Predictions of a model fitted to DFT (not simulated directly)

Calculations on RuAl(110) on Ta-ended TaN(10−12) (tungsten carbide structure) with ML-r2SCAN+rVV10 (remark: this method failed a lab check) yield a work of separation W_sep of 4.29 J/m².
With ML-r2SCAN+rVV10, we obtain for Pb(001) on IrSi(011) (MnP structure) (remark: this method failed a lab check) a work of separation W_sep of 1.49 J/m².
Calculations on Pb(001) on Y2O3(110) (bixbyite structure) with ML-r2SCAN+rVV10 (remark: this method failed a lab check) yield a work of separation W_sep of 0.62 J/m².
With ML-r2SCAN+rVV10, we obtain for Re(0001) on Si-ended Ti3SiC2(0001) (312 MAX structure) (remark: this method failed a lab check) a work of separation W_sep of 4.58 J/m².
Calculations on a Na(110)/B-terminated AlB2(10−14) stack with ML-r2SCAN+rVV10 (remark: this method failed a lab check) yield a work of separation W_sep of 1.39 J/m².
Calculations on an Ag(111)/LaB6(111) stack with ML-r2SCAN+rVV10 (remark: this method failed a lab check) yield a work of separation W_sep of 1.35 J/m².
Calculations on a Bi(0001)/YPO4(100) stack with ML-r2SCAN+rVV10 (remark: this method failed a lab check) yield a work of separation W_sep of 0.34 J/m².
Calculations on Os(0001) on Ta2O5(111) (B-type pentoxide structure) with ML-r2SCAN+rVV10 (remark: this method failed a lab check) yield a work of separation W_sep of 1.42 J/m².
Calculations on a Bi(0001)/HfSi(111) stack with ML-r2SCAN+rVV10 (remark: this method failed a lab check) yield a work of separation W_sep of 0.93 J/m².
With ML-r2SCAN+rVV10, we obtain for a Co(0001)/WSi2(101) stack (remark: this method failed a lab check) a work of separation W_sep of 4.05 J/m².
Calculations on a Pb(111)/HfSiO4(100) stack with ML-r2SCAN+rVV10 (remark: this method failed a lab check) yield a work of separation W_sep of 0.44 J/m².
Calculations on a Ta(110)/V-terminated V2AlC(0001) stack with ML-r2SCAN+rVV10 (remark: this method failed a lab check) yield a work of separation W_sep of 5.39 J/m².
Calculations on a TiN(001)/Si-terminated V3Si(111) stack with ML-r2SCAN+rVV10 (remark: this method failed a lab check) yield a work of separation W_sep of 2.57 J/m².
Calculations on a K(110)/α-cristobalite-structured SiO2(111) stack with ML-r2SCAN+rVV10 (remark: this method failed a lab check) yield a work of separation W_sep of 0.94 J/m².
With ML-r2SCAN+rVV10, we obtain for a Cd(0001)/YF3(001) stack (remark: this method failed a lab check) a work of separation W_sep of 0.45 J/m².
With ML-r2SCAN+rVV10, we obtain for a Sb(0001)/Ga-terminated Ti2GaC(0001) stack (remark: this method failed a lab check) a work of separation W_sep of 0.82 J/m².
With ML-r2SCAN+rVV10, we obtain for a Ca(111)/VB(111) stack (remark: this method failed a lab check) a work of separation W_sep of 2.34 J/m².
With ML-r2SCAN+rVV10, we obtain for an Ir(111)/ZrN(001) stack (remark: this method failed a lab check) a work of separation W_sep of 3.91 J/m².
With ML-r2SCAN+rVV10, we obtain for In(101) on KBr(110) (rock salt structure) (remark: this method failed a lab check) a work of separation W_sep of 0.29 J/m².
Calculations on a Rh(111)/Ni2Si(100) stack with ML-r2SCAN+rVV10 (remark: this method failed a lab check) yield a work of separation W_sep of 4.24 J/m².
Calculations on AgMg(110) on YF3(001) (β-YF3 structure) with ML-r2SCAN+rVV10 (remark: this method failed a lab check) yield a work of separation W_sep of 0.86 J/m².
With ML-r2SCAN+rVV10, we obtain for a Tl(0001)/corundum-structured Al2O3(11−20) stack (remark: this method failed a lab check) a work of separation W_sep of 0.48 J/m².
With ML-r2SCAN+rVV10, we obtain for an Ag(001)/VC(110) stack (remark: this method failed a lab check) a work of separation W_sep of 2.39 J/m².
Calculations on a Zr(0001)/MoB2(01−12) stack with ML-r2SCAN+rVV10 (remark: this method failed a lab check) yield a work of separation W_sep of 4.62 J/m².
With ML-r2SCAN+rVV10, we obtain for Ca(001) on YF3(111) (β-YF3 structure) (remark: this method failed a lab check) a work of separation W_sep of 0.81 J/m².
Calculations on Sn(100) on Si-ended La2SiO5(010) (X1 oxyorthosilicate structure) with ML-r2SCAN+rVV10 (remark: this method failed a lab check) yield a work of separation W_sep of 0.54 J/m².
With ML-r2SCAN+rVV10, we obtain for a TiN(001)/Sr-terminated SrVO3(001) stack (remark: this method failed a lab check) a work of separation W_sep of 0.86 J/m².
With ML-r2SCAN+rVV10, we obtain for a Cu3Au(111)/TiN(001) stack (remark: this method failed a lab check) a work of separation W_sep of 1.81 J/m².
With ML-r2SCAN+rVV10, we obtain for Na(110) on ZrO2(110) (polar orthorhombic hafnia structure) (remark: this method failed a lab check) a work of separation W_sep of 0.97 J/m².
Calculations on a Pb(111)/TiAl-terminated Ti3AlC(001) stack with ML-r2SCAN+rVV10 (remark: this method failed a lab check) yield a work of separation W_sep of 1.62 J/m².
Calculations on a Pb(111)/OsB2(210) stack with ML-r2SCAN+rVV10 (remark: this method failed a lab check) yield a work of separation W_sep of 1.60 J/m².